Properties predicted by machine learning for materials that may not exist

Formula; Theory; Remark; Schottky barrier Φ_n [eV]
interface between TaB and 4H-SiC(0001); ML-r2SCAN with HSE06 band edges; this method failed a lab check; 1.34
interface between NiAl and β-Ga2O3(100); ML-r2SCAN with HSE06 band edges; this method failed a lab check; 0.08
interface between AuCu3 and InGaAs2(001); ML-r2SCAN with HSE06 band edges; this method failed a lab check; 0.02
interface between CoSn2 and AlGaSb2(110); ML-r2SCAN with HSE06 band edges; this method failed a lab check; 0.48
ZrPd3 on 6H-SiC(0001); ML-r2SCAN with HSE06 band edges; this method failed a lab check; 1.35
interface between WN and AlN(000-1); ML-r2SCAN with HSE06 band edges; this method failed a lab check; 2.77
TaNi2 on SiGe(110); ML-r2SCAN with HSE06 band edges; this method failed a lab check; 0.65
interface between W and ZnO(0001); ML-r2SCAN with HSE06 band edges; this method failed a lab check; -0.57
interface between RuZn3 and InGaAs2(001); ML-r2SCAN with HSE06 band edges; this method failed a lab check; -0.11
interface between Hf2Ga and CdTe(110); ML-r2SCAN with HSE06 band edges; this method failed a lab check; -0.07
interface between FeCo2Ga and Si(001); ML-r2SCAN with HSE06 band edges; this method failed a lab check; 0.52
interface between Hf2Pd and c-BN(001); ML-r2SCAN with HSE06 band edges; this method failed a lab check; 3.00
interface between Re2P and O-terminated diamond(110); ML-r2SCAN with HSE06 band edges; this method failed a lab check; 3.50
interface between Ti2Cu3 and InAs(110); ML-r2SCAN with HSE06 band edges; this method failed a lab check; -0.52
interface between Mg2Cu and 3C-SiC(001); ML-r2SCAN with HSE06 band edges; this method failed a lab check; 0.44
interface between WB2 and ZnO(0001); ML-r2SCAN with HSE06 band edges; this method failed a lab check; -0.44